# Properties predicted by machine learning for possibly hypothetical materials (not calculations)

According to ML-HSE06, PdTiF6 (space group Fm-3m) has a predicted band gap of 4.06 eV.
According to ML-DD-RSH-CAM, an oxygen-site vacancy in ZnZrTa2O8 (space group P2) (remark: further charges may be stable) has a transition level above valence band (+1/0) of 4.74 eV.
According to ML-r2SCAN+U, LiMnPO4 (space group Pnma) has a mean electron mass of 0.53 electron masses.
According to ML-r2SCAN+rVV10, CsGdHgS3 (space group Cmcm) has a mean lattice thermal conductivity with one isotope of each element at 300 K by the Boltzmann equation in r2SCAN of 1.23 W/(m K).
At the ML-HSEsol level, Na4ZnS3 (space group P-4m2) shows an energy of formation of -1.13 eV per atom.
At the ML-r2SCAN level, a (210)-oriented NiTi3Pt2 surface (space group P4/mmm) shows a surface energy of 2.10 J/m².
According to ML-r2SCAN, a (211)-oriented Na7NbO6 surface (space group P213) has an ionization potential of 3.00 eV.
According to ML-r2SCAN+rVV10 with HSE06 band edges, the LiZnN(110)/cubic CdSe(110) interface has a valence offset (film less substrate) of 0.63 eV.
At the ML-r2SCAN with hybrid band edges level, the a-LaO1.09N0.27/InGaAs2 insulator-semiconductor interface (remark: a learned potential made the glass; this method failed a lab check) shows an electron barrier of 1.89 eV.
At the ML-r2SCAN level, amorphous Ge38In15Te8Se39 (remark: a learned potential made the glass) shows a static dielectric constant of 25.8.
According to ML-r2SCAN, CsZr2AlTlCl13 (space group P2/m) has a static permittivity of 7.9.
At the ML-r2SCAN level, non-crystalline Se0.82In0.1Sb0.04Ge0.04 (remark: a learned potential made the glass) shows a static dielectric constant of 13.1.
At the ML-r2SCAN+rVV10 level, non-crystalline Te0.48S0.32Ir0.14As0.06 (remark: a learned potential made the glass) shows a formation energy of -0.09 eV/atom.
At the ML-r2SCAN level, Rb2Sr2HfTa4GeO17 (space group P-4) shows a hole mass of 3.8 m_e.
According to ML-r2SCAN+rVV10, Fd-3m La2Zr2O7(110) on Pm-3m Ca3SnO(110) (remark: this method failed a lab check) has a work of separation of 0.93 J/m².
According to ML-r2SCAN+rVV10, single-layer MoTe2/Sn(100) has a unrelaxed work of separation of 0.42 J/m².